Task: estimate the ML-DFT (r2SCAN) result for amorphous SiO2/HfO2 with a mixed-oxide dipole layer (50% Ta, 50% Sr) (remark: a learned potential made the glass; this method failed a lab check; the HfO2 is largely crystalline).
Answer: threshold shift -0.656 V

Task: estimate the ML-DFT (r2SCAN) result for amorphous SiO2/HfO2 with a mixed-oxide dipole layer (75% Mo, 25% Li) (remark: a learned potential made the glass; this method failed a lab check; the HfO2 is largely crystalline).
Answer: threshold shift -0.570 V

Task: estimate the ML-DFT (r2SCAN) result for amorphous SiO2/HfO2 with a mixed-oxide dipole layer (75% Y, 25% V) (remark: a learned potential made the glass; this method failed a lab check; the HfO2 is largely crystalline).
Answer: threshold shift -0.314 V

Task: estimate the ML-DFT (r2SCAN) result for amorphous SiO2/HfO2 with an oxide layer of 75% Ti and 25% Gd (remark: a learned potential made the glass; this method failed a lab check; the HfO2 is largely crystalline).
Answer: threshold shift -0.142 V

Task: estimate the ML-DFT (r2SCAN) result for amorphous SiO2/HfO2 with an oxide layer of 75% Tb and 25% Mg (remark: a learned potential made the glass; this method failed a lab check; the HfO2 is largely crystalline).
Answer: threshold shift -0.408 V

Q: What does ML-DFT (r2SCAN) give for the a-SiO2/protactinium oxide/a-HfO2 heterostructure (remark: a learned potential made the glass; this method failed a lab check; the HfO2 is largely crystalline)?
A: The threshold shift is -0.213 V.

Q: What does ML-DFT (r2SCAN) give for amorphous SiO2/HfO2 with a mixed-oxide dipole layer (75% Ho, 25% Ba) (remark: a learned potential made the glass; this method failed a lab check; the HfO2 is largely crystalline)?
A: The threshold shift is -0.663 V.

Q: What does ML-DFT (r2SCAN) give for amorphous SiO2/HfO2 with a mixed-oxide dipole layer (75% Mo, 25% Sc) (remark: a learned potential made the glass; this method failed a lab check; the HfO2 is largely crystalline)?
A: The threshold shift is -0.197 V.

Task: estimate the ML-DFT (r2SCAN) result for the a-SiO2/a-HfO2 heterostructure with a ternary oxide interlayer of 50 cation% Sr and 50 cation% Zr at a cation sheet density of 10.9×10¹⁴ cm⁻² (remark: a learned potential made the glass; this method failed a lab check; the HfO2 is largely crystalline).
Answer: threshold shift -0.695 V

Q: What does ML-DFT (r2SCAN) give for amorphous SiO2/HfO2 with a mixed-oxide dipole layer (50% Eu, 50% Tb) (remark: a learned potential made the glass; this method failed a lab check; the HfO2 is largely crystalline)?
A: The threshold shift is -0.428 V.

Task: estimate the ML-DFT (r2SCAN) result for amorphous SiO2/HfO2 with an oxide layer of 75% Ce and 25% Nb (remark: a learned potential made the glass; this method failed a lab check; the HfO2 is largely crystalline).
Answer: threshold shift -0.467 V

Task: estimate the ML-DFT (r2SCAN) result for amorphous SiO2/HfO2 with a mixed-oxide dipole layer (75% La, 25% Na) (remark: a learned potential made the glass; this method failed a lab check; the HfO2 is largely crystalline).
Answer: threshold shift -0.969 V

Q: What does ML-DFT (r2SCAN) give for the a-SiO2/a-HfO2 heterostructure with a ternary oxide interlayer of 50 cation% Gd and 50 cation% W at a cation sheet density of 10.9×10¹⁴ cm⁻² (remark: a learned potential made the glass; this method failed a lab check; the HfO2 is largely crystalline)?
A: The threshold shift is -0.251 V.

Q: What does ML-DFT (r2SCAN) give for the a-SiO2/polonium oxide/a-HfO2 heterostructure with an interlayer cation sheet density of 10.9×10¹⁴ cm⁻² (remark: a learned potential made the glass; this method failed a lab check; the HfO2 is largely crystalline)?
A: The threshold shift is -0.844 V.

Task: estimate the ML-DFT (r2SCAN) result for amorphous SiO2/HfO2 with a mixed-oxide dipole layer (50% Ac, 50% Sm) (remark: a learned potential made the glass; this method failed a lab check; the HfO2 is largely crystalline).
Answer: threshold shift -0.558 V

Q: What does ML-DFT (r2SCAN) give for amorphous SiO2/HfO2 with a mixed-oxide dipole layer (75% B, 25% Nb) (remark: a learned potential made the glass; this method failed a lab check; the HfO2 is largely crystalline)?
A: The threshold shift is -0.137 V.

Q: What does ML-DFT (r2SCAN) give for the a-SiO2/molybdenum oxide/a-HfO2 heterostructure with an interlayer cation sheet density of 3.6×10¹⁴ cm⁻² (remark: a learned potential made the glass; this method failed a lab check; the HfO2 is largely crystalline)?
A: The threshold shift is -0.245 V.

Task: estimate the ML-DFT (r2SCAN) result for amorphous SiO2/HfO2 with an oxide layer of 75% Ta and 25% La (remark: a learned potential made the glass; this method failed a lab check; the HfO2 is largely crystalline).
Answer: threshold shift -0.264 V

Q: What does ML-DFT (r2SCAN) give for amorphous SiO2/HfO2 with a mixed-oxide dipole layer (50% Be, 50% Rb) (remark: a learned potential made the glass; this method failed a lab check; the HfO2 is largely crystalline)?
A: The threshold shift is -1.184 V.

Q: What does ML-DFT (r2SCAN) give for amorphous SiO2/HfO2 with a mixed-oxide dipole layer (50% Ac, 50% Yb) (remark: a learned potential made the glass; this method failed a lab check; the HfO2 is largely crystalline)?
A: The threshold shift is -0.468 V.

Task: estimate the ML-DFT (r2SCAN) result for amorphous SiO2/HfO2 with a mixed-oxide dipole layer (75% Sc, 25% Pm) (remark: a learned potential made the glass; this method failed a lab check; the HfO2 is largely crystalline).
Answer: threshold shift -0.244 V

Q: What does ML-DFT (r2SCAN) give for amorphous SiO2/HfO2 with an oxide layer of 75% Rb and 25% Ta (remark: a learned potential made the glass; this method failed a lab check; the HfO2 is largely crystalline)?
A: The threshold shift is -1.589 V.

Task: estimate the ML-DFT (r2SCAN) result for amorphous SiO2/HfO2 with a mixed-oxide dipole layer (50% Mo, 50% La) (remark: a learned potential made the glass; this method failed a lab check; the HfO2 is largely crystalline).
Answer: threshold shift -0.439 V

Task: estimate the ML-DFT (r2SCAN) result for amorphous SiO2/HfO2 with a mixed-oxide dipole layer (50% Lu, 50% Gd) (remark: a learned potential made the glass; this method failed a lab check; the HfO2 is largely crystalline).
Answer: threshold shift -0.344 V